| Crystal | Symmetry | Theory | Result |
|---|---|---|---|
| LaPd<sub>2</sub>VNi | Pnnm, no. 58 | ML-DFT-r2SCAN | plasmonic quality factor −ε<sub>1</sub>/ε<sub>2</sub> at 633 nm 0.08 |
| Cr<sub>2</sub>Mn<sub>2</sub>Ir<sub>3</sub>Pd | P-4m2, no. 115 | ML-DFT-r2SCAN | spin-orbit-corrected cohesive energy E<sub>coh</sub> 4.92 eV atom⁻¹ |